Note: every value here is a machine-learned estimate of the named method's result; none was calculated or measured. Some random noise has been added.

For the relaxed interfacial work of separation for the Al(001)/Mo2C(110) stack with Al at a coverage of 0.62 ML between the layers (remark: not checked against measurements), the ML-estimated r²SCAN value is about 1.9 J m⁻².
Here the work of separation for CuPd(110) on MgF2(101) with an amount of S equivalent to 0.12 ML where the two meet (remark: this method failed a lab check: a work of adhesion's change between two substrates) is given by ML-estimated r2SCAN+rVV10 as 0.2 J m⁻².
Next is Sn(100) on polar orthorhombic hafnia-type ZrO2(110) with 8.1 atoms/nm² of S between them (remark: this method failed a lab check: a work of adhesion's change between two substrates), where ML-estimated r2SCAN+rVV10 puts the film-substrate work of separation (including relaxation, with the impurity remaining on the surface where it is more stable) at about 1.1 J m⁻².
In the ML-estimated HSE description of a cluster of one In and two Bi substituted next to a vacancy in α-Ge, the total complex binding energy (summed formation energies of the neutral constituents minus that of the neutral cluster) is 4.0 eV.
The ML-estimated r2SCAN+rVV10 data give the relaxed film-substrate work of separation for Co(0001) in contact with Al-terminated LiAlO2(101) across an interface containing Al at 4.8 atoms per nm² (remark: this method failed a lab check: a work of adhesion's change between two substrates) as about 2.4 J m⁻².
According to ML-estimated HSE, the total neutral-cluster binding energy for a cluster of one P and one Mg substituted next to a vacancy in diamond-cubic Ge (Fd-3m) equals 3.5 eV.
The value we adopt for the ML-estimated HSE binding energy E_b (isolated defects minus complex) for neutral pair from neutral constituents of the complex formed by Au in an interstitial position and a P-on-O substitution in hexagonal La₂O₃ is 1.3 eV.
If ML-estimated HSE is used for the Mn_i defect added to the vacancy-dopant cluster AlV in diamond cubic Si (Fd-3m) (remark: all defects neutral), the resulting interstitial-to-cluster binding energy is 2.6 eV.
Here the film-substrate work of separation (including relaxation, with the impurity remaining on the surface where it is more stable) for a film of Pb(001) on NiSi(011) with an amount of H equivalent to 0.50 ML at the interface (remark: not checked against measurements) is given by ML-estimated r²SCAN as about 0.8 J m⁻².
Note that the ML-estimated HSE binding energy (positive if they attract) (between neutral defects) for the N–Pt complex (N_i–Pt_i) in zincblende ZnSe is 2.04 eV.
Question: For one Ti atom in an interstitial position at the Si(111) face beneath a layer of Li (remark: an idealized interface), what is the bulk-to-interface segregation energy in ML-estimated r²SCAN? Answer: about -0.73 eV.
ML-estimated r2SCAN+rVV10 film-substrate work of separation (including relaxation, with the impurity remaining on the surface where it is more stable) for the Pb(111)/Ti-terminated Ti5Si3(10-11) junction incorporating S at a coverage of 1.25 ML (remark: this method has passed no lab check, and failed one on pairs that react): 1.0 J m⁻².
The work of adhesion (energy per area to part the interface into relaxed surfaces, leaving the impurity where the energy is lower) for Cd(0001) on B-terminated ScB2(11-21) with 6.0e14 S atoms per square centimetre trapped beneath the film (remark: not checked against measurements), according to ML-estimated r²SCAN, is about 0.7 J m⁻².
Q: What is the ML-estimated r²SCAN segregation energy (final minus initial energy as the dopant leaves the semiconductor interior for the best interface site) for an extra Cr atom between lattice sites at the boundary between Si(111) and a film of V3Pt (remark: an idealized interface)? A: about -1.52 eV.
Entry for the Fe interstitial at the TiGe2/Si(111) interface (remark: an idealized interface): ML-estimated r²SCAN segregation energy (final minus initial energy as the dopant leaves the semiconductor interior for the best interface site) = about -2.08 eV.
If ML-estimated HSE is used for one Co atom in an interstitial position bound to a monovacancy with two Ga substituted in its first shell in diamond cubic Si (Fd-3m, no. 227), the resulting interstitial detachment energy (cost of moving the added interstitial far from the cluster, all species neutral) is 2.68 eV.
Based on ML-estimated r²SCAN, the segregation energy (negative when the best interface site is more stable than a site inside the semiconductor) for the B_Ge substitutional defect at an interface site in the Pd2Ge/Ge(111) stack (remark: an idealized interface) is estimated at 0.1 eV.
For Li on B's site next to Ni on B's site in BN (F-43m), the binding energy (energy released on pairing) for neutral pair from neutral constituents at the ML-estimated HSE level of theory is 0.52 eV.
